formula	space group	theory	imaginary part of the dielectric constant due to interband transitions at 0.75 eV
Pd₅ZnBe₄Li	P3̄m1, trigonal	ML-r²SCAN	28.6
AlPtPd₅	C2/c, monoclinic	ML-r²SCAN	68
Ca2CoCuN	P4/mmm	ML-r²SCAN	18.7
AgPt₃Mg₂Si₄	P4̄m2, tetragonal	ML-r²SCAN	45.8
RuMg₂₃Al₆	Fm3̄m, cubic	ML-r²SCAN	108
Ni₅TiSr₄	P4/mmm, tetragonal	ML-r²SCAN	45.2
InMg₃Pt₄W₂	P4̄m2, tetragonal	ML-r²SCAN	46.2
InTi₄C₂S	P6̄m2, hexagonal	ML-r²SCAN	40.5
Pd₄Hf₂ZrP₄	Pm, monoclinic	ML-r²SCAN	19.2
La16Sb4As4Se7S	P2/m	ML-r2SCAN+rVV10	5.02
Pd₃IrCa₂P₄	P4̄m2, tetragonal	ML-r²SCAN	43.8
PtNi₂Ba₂	Pmmm, orthorhombic	ML-r2SCAN+rVV10	24.3
PdVHf₂B	P4/mmm, tetragonal	ML-r²SCAN	33.6
Ni₅In	P6/mmm, hexagonal	ML-r²SCAN	58
Ti2SnP	P21/c	ML-r²SCAN	41.3
La3ZnPt	P21/m	ML-r²SCAN	62